Surrogate-model predictions

Crystal	Theory	Remark	Ideal work of separation (W_sep) [J m-2]
Pnma Pd3B(001) on P42/mnm Ti2N(110)	ML-estimated r2SCAN+rVV10	-	4.1
P4/mbm V3B2(110) on P213 CoSi(111)	ML-estimated r2SCAN+rVV10	-	5.03
tetragonal PbTiO₃ (210) grown on RuSb₂ (110)	ML-estimated r2SCAN+rVV10	-	0.88
cubic TaN (100) grown on LaTe (100)	ML-estimated r2SCAN+rVV10	-	1.39
I-4 Cu2ZnSnS4(001) on Fm-3m HoN(100)	ML-estimated r2SCAN+rVV10	-	1.26
AlTaO₄ (010) grown on BeO (112̄0)	ML-estimated r2SCAN+rVV10	-	2.16
TiO (201̄) grown on YGa₂ (0001)	ML-estimated r2SCAN+rVV10	-	1.96
YF₃ (010) grown on CaCl₂ (100)	ML-estimated r2SCAN+rVV10	-	0.56
Fd-3m ZrMo2(110) on Pm-3m LaAlO3(110)	ML-estimated r2SCAN+rVV10	this method failed a lab check: work of separation	2.45
TiC (100) grown on Pa (110)	ML-estimated r2SCAN+rVV10	-	3.35
LiZn (110) grown on cubic GaN (110)	ML-estimated r2SCAN+rVV10	this method failed a lab check: work of separation	1.78
V₃Si (100) grown on CaO₂ (001)	ML-estimated r2SCAN+rVV10	this method failed a lab check: work of separation	7.96